Q: What does ML-r2SCAN with HSE06 band edges give for the TiPt3/ZnS (001) interface (remark: this method failed a lab check)?
A: The Ec − EF at the interface is 1.33 eV.

Task: estimate the ML-DFT (r2SCAN) result for hexagonal Cu4Fe2Al9U2Si (space group P-6).
Answer: αV/3 at 300 K 11.5 10⁻⁶/K

Q: What does ML-r2SCAN+rVV10 give for the neutral selenium vacancy (VSe) in rhombohedral ordered CaS0.5Se0.5 (space group R-3m) (Se-rich)?
A: The E_f is 5.22 eV.

Q: What does ML-r2SCAN+rVV10 give for a-Ti76H24 (at.%, 2.102 g/cc) (remark: a learned potential made the glass)?
A: The formation energy per atom is -0.09 eV atom⁻¹.

Task: estimate the ML-DFT (r2SCAN) result for KMgMn2FeBC8 (space group P4/mmm).
Answer: shear modulus of elasticity 52 GPa

Q: What does ML-r2SCAN+rVV10 give for trigonal Ag2BaTe2 (space group P-3m1) (remark: without LO-TO splitting)?
A: The highest-frequency Γ mode without LO–TO splitting is 124 1/cm.

Q: What does ML-DFT (r2SCAN) give for Hf10TiPd3Ru12 (space group P-3m1)?
A: The bulk elastic modulus is 211 GPa.

Q: What does ML-r2SCAN+rVV10 with HSE06 band edges give for trigonal ZrS2 (0001) on top of cubic InP (111)B?
A: The VBO (ZrS2 − InP) is -1.16 eV.